Note: every value here is a machine-learned estimate of the named method's result; none was calculated or measured. Some random noise has been added.

For the work of separation (relaxed separated slabs minus the joined interface, per unit area, with the impurity on its preferred side) for K(110) bonded to Co2Si-structured Ni2Si(100) with carbon at a coverage of 2.50 ML in between (remark: this method has passed no lab check, and failed one on pairs that react), the ML-r2SCAN+rVV10 value is about 1.1 J/m^2.
For the interface between Ir(001) and B-type pentoxide-structured Ta2O5(110) containing 2.7e14 zirconium atoms per square centimetre (remark: this method failed a lab check: a work of adhesion's change between two substrates), the ML-r2SCAN+rVV10 relaxed work of separation (impurity left on the energetically preferred surface) is 2.71 J/m^2.
Modelling Li(110) on ζ-Fe2N-structured Mo2C(111) with 4.1 hydrogen atoms per square nanometre where the two meet (remark: not checked against measurements) with ML-r2SCAN meta-GGA, one finds that the work of separation after relaxation is about 2.3 J/m^2.
This section concerns the Mo(110)/HfO2(100) (polar orthorhombic hafnia type) interface after the addition of 12.5 sulfur atoms per square nanometre (remark: this method failed a lab check: a work of adhesion's change between two substrates), whose work of separation (relaxed, with the impurity staying on whichever surface gives the lower energy) in ML-r2SCAN+rVV10 is 0.6 J/m^2.
Modelling a layer of Ag(111) on a substrate of TiSi2(111) (C49 type) with a sheet density of 8.7e14 sulfur atoms per cm² sandwiched between them (remark: this method has passed no lab check, and failed one on pairs that react) with ML-r2SCAN+rVV10, one finds that the relaxed separation work is about 0.8 J/m^2.
The work of separation (relaxed, with the impurity staying on whichever surface gives the lower energy) for the TiN(001)/TaN-terminated ε-Fe2N-structured Ta2N(11-21) interface after the addition of chlorine at a dose of 7.8e14 cm^-2 (remark: not checked against measurements), according to ML-r2SCAN meta-GGA, is about 0.2 J/m^2.
